## RuGe2 (Cmce), Ge vacancy
ML-r2SCAN with HSE06 band edges results
remark: further charges may be stable
(+/0) donor level above the valence band: 0.04 eV

## AgInS2 (R-3m), Ag vacancy (V_Ag) diffusion, path: the easiest
ML-r2SCAN on a learned potential's paths results
activation energy for migration: 0.29 eV

## GdNi2Hg (Pmma), neutral Ni vacancy, Ni-rich
ML-r²SCAN results
defect formation enthalpy ΔH_f: 0.75 eV

## cubic HfW2 (100) grown on tetragonal Pd4S (001)
ML-r2SCAN+rVV10 results
remark: this method failed a lab check
ideal work of separation: 5.55 J m⁻²

## Hf2ZrNb9Cu12 (P4mm)
ML-r²SCAN results
resistivity ρ at 300 K: 33.3 μΩ·cm

## amorphous GaSiSbSe (atomic ratio Ga:Si:Sb:Se = 28:9:11:52)
ML-r2SCAN+D3 results
remark: a learned potential made the glass
predicted bandgap energy with band tails omitted: 1.78 eV

## In0.6875Ga0.3125As0.8125P0.1875/In0.625Al0.375As on InP(001)
ML-HSE06+SOC results
remark: this method failed a lab check
conduction-band offset (In0.625Al0.375As minus In0.6875Ga0.3125As0.8125P0.1875): 0.37 eV

## RuO3(111) (Fd-3m)
ML-r²SCAN results
work function φ: 6.59 eV

## LaLiS2 (P2_1/c)
ML-HSE06 results
high-frequency dielectric constant: 5.55

## film of largely disordered BeMg on ZrO2
ML-r²SCAN results
remark: a learned potential made the glass; this method failed a lab check
eWF: 3.51 eV

## film of crystalline Zn3Ta on Al2O3, with 7 interfacial O atoms per nm²
ML-r²SCAN results
remark: a learned potential made the glass; this method failed a lab check
eWF: 4.64 eV

## FrBiS2 (R-3m), (10-14) surface
ML-r2SCAN+rVV10 results
surface energy per unit area: 0.30 J m⁻²

## V/β-Ga2O3 (-201) interface
ML-r2SCAN with HSE06 band edges results
remark: this method failed a lab check
n-type SBH: -0.27 eV

## Ca3HfGe2N6 (C2/m)
ML-r²SCAN results
heat of formation: -1.00 eV atom⁻¹

## La5Sb2As2N (P-3m1)
ML-r2SCAN+rVV10 results
predicted energy band gap: 0.00 eV

## interface of AlP0.5Sb0.5 with In0.1875Ga0.8125Sb on GaSb(001)
ML-HSE06+SOC results
remark: this method failed a lab check
conduction-band offset (In0.1875Ga0.8125Sb minus AlP0.5Sb0.5): 0.07 eV

## amorphous SiSe9
ML-HSE06 results
remark: a learned potential made the glass
predicted bandgap energy with band tails omitted: 2.36 eV

## Ce (001) bonded to fluorite-structured CaF2 (111)
ML-r2SCAN+rVV10 results
remark: this method failed a lab check
ideal work of separation: 0.58 J m⁻²

## CaSnSb2 (I4/mcm)
ML-r2SCAN+rVV10 results
predicted energy band gap: 0.00 eV

## CaSnTeO6 (P312), substitutional Li impurity at the Ca site (Li_Ca)
ML-r2SCAN with HSE06 band edges results
remark: further charges may be stable
acceptor ionization energy (0/-): 1.41 eV

## Ruddlesden-Popper Ba2ZrS4 (001) grown on L12 CuAu3 (111)
ML-r2SCAN+rVV10 results
remark: this method failed a lab check
ideal work of separation: 1.02 J m⁻²

## Sr2Cu4ZnSi3(110) (P-4m2)
ML-r²SCAN results
surface energy per unit area: 1.06 J m⁻²

## CdZn4O4S (Imm2), substitutional La impurity at the O site (La_O), in the growth that favours it most
ML-r2SCAN+rVV10 with HSE06 band edges results
remark: further charges may be stable
defect formation energy E^f for a mid-gap Fermi level: 3.13 eV

## cobalt containing dissolved oxygen at 600 kelvin
ML-r²SCAN results
Gibbs energy of GB segregation: -1.03 eV